Ni6V2Mo2O17 (nickel vanadium molybdenum oxide) (R32) by ML-HSE06 hybrid DFT → electronic permittivity 4.05
Ba2CaMg3O6 (barium calcium magnesium oxide) (P-1) by ML-r2SCAN meta-GGA → electronic permittivity 3.45
RbF (rubidium fluoride) (Fm-3m) by ML-HSE06 hybrid DFT → electronic permittivity 1.99
Zr3N4 (I-43d) by ML-HSE06 hybrid DFT → electronic permittivity 10.2
RbAlVF6 (rubidium aluminum vanadium fluoride) (P312) by ML-HSE06 hybrid DFT → electronic permittivity 1.91
V2Mo2O11 (P-1) by ML-r2SCAN meta-GGA → electronic permittivity by r2SCAN 5.90
LaScHf2O7 (lanthanum scandium hafnium oxide) (C2) by ML-r2SCAN meta-GGA → electronic permittivity 4.04
RuV(BO3)2 (R-3) by ML-r²SCANh → electronic permittivity 5.36